These calculated values have been blurred a little, so none is exact.

For Pbam Pb3O4(100) on Ia-3 Mg3P2(110), the ΔE_v (Pb3O4 relative to Mg3P2) at the approximate r2SCAN+rVV10 with HSE06 band edges level of theory is -1.08 eV.
For AlInAs2(112) [zincblende (110)] grown on ZnGa2O4(110), the ΔE_c (AlInAs2 relative to ZnGa2O4) at the approximate r2SCAN+rVV10 with HSE06 band edges level of theory is 0.14 eV.
The approximate r²SCAN number for the metastable (-1/0) thermodynamic transition level above the valence band edge of the complex formed by fluorine at an interstitial site and carbon at the nitrogen position (F(i)–C(N)) in hexagonal GaN (remark: C_N–F_i can rearrange into a lower defect) is about 1.52 eV.
This section concerns the junction between GaAs0.8125Sb0.1875 and Al0.5625Ga0.4375As0.8125Sb0.1875, pseudomorphic on GaAs(001), whose ΔE_v (GaAs0.8125Sb0.1875 relative to Al0.5625Ga0.4375As0.8125Sb0.1875) in approximate HSE06 with spin–orbit coupling is 0.3 eV.
The approximate HSE (-1/0) thermodynamic transition level below the conduction band edge for the complex formed by scandium at the silicon position and boron at the silicon position (Sc(Si)–B(Si)) in 4H-SiC is 2.09 eV.
As for the complex formed by interstitial nitrogen and yttrium at the aluminum position (N(i)–Y(Al)) in w-AlN, the pairing energy (Y(Al)^{×} + N(i)′ → (Y(Al)–N(i))′, > 0 is attractive) with approximate PBE0 comes out at 0.40 eV.
The energy of segregation to the interface from within Al0.5Ga0.5As that approximate HSE assigns to Al- or Ga-site Sn at the Al0.5Ga0.5As-on-GaAs(001) interface (1.56×10¹⁴ atoms/cm²) is about 0.07 eV.
We report the approximate r²SCAN E_seg per defect for the S-doped Mo Σ3(111) GB (substitution at the open site) as about -2.78 eV.
Question: For Li as an interstitial at the interface of GaAs on Ge(110) (1.46×10¹⁴ per cm²), what is the solute segregation energy ΔE_seg referenced to a bulk-like site in Ge in approximate HSE? Answer: 0.0 eV.
With approximate HSE, the pairing energy (neutral defects, > 0 is attractive) for a vacancy of O next to interstitial H in rhombohedral LaAlO3 (R-3c) (remark: the atom fills the vacancy) is about 3.37 eV.
[approximate PBE0] The (+1/+2) thermodynamic transition level above the valence band edge for the complex formed by calcium at the aluminum position and beryllium at the aluminum position (Ca(Al)–Be(Al)) in 2H-AlN (remark: the host may rearrange around Be_Al–Ca_Al(+2); the host may rearrange around Be_Al–Ca_Al(+1)) is about 0.43 eV.
With the approximate r²SCAN functional, the (-3/-1) thermodynamic transition level above the valence band edge for Al on Hf's site next to Ca on Hf's site in monoclinic HfO2 (P21/c) (remark: the host may rearrange around Al_Hf–Ca_Hf(-1)) works out to 1.14 eV.
